| formula | symmetry | case | method | Λ_median of heat-carrying phonons [nm] |
|---|---|---|---|---|
| LuCuO2 | R-3m | at 300 K | ML-r2SCAN | 151 |
| Rb2Ba2P2Se5 | C2/c | at 300 K | ML-r²SCAN+rVV10 | 7.5 |
| Y2SiO4Te | P2/c | absolute temperature 300 K | ML-r2SCAN | 12.8 |
| Cs4MgBr6 | R-3c | absolute temperature 300 K | ML-r²SCAN+rVV10 | 9.5 |
| Ni3GeO2(NO4)2 | P2_1/m | absolute temperature 300 K | ML-r2SCAN | 31.7 |
| Ra2ZnSi2O7 | P-421m | at 300 K | ML-r2SCAN | 57 |
| C4H6O6 (2,3-dihydroxybutanedioic acid) | Aem2 | absolute temperature 300 K | ML-r2SCAN | 7.7 |
| InZr3F15 | R-3c | absolute temperature 300 K | ML-r2SCAN | 9.1 |
| ordered KTa0.75Nb0.25O3 | R3 | absolute temperature 300 K | ML-r2SCAN | 14.2 |
| Sr2AlV2NO11 | C2 | absolute temperature 300 K | ML-r2SCAN | 6.5 |
| ordered Na0.5Li0.5IClF8 | Pm | absolute temperature 300 K | ML-r2SCAN | 4.8 |
| BaPd(SeN3)2 | P2_1/c | absolute temperature 300 K | ML-r2SCAN | 10.4 |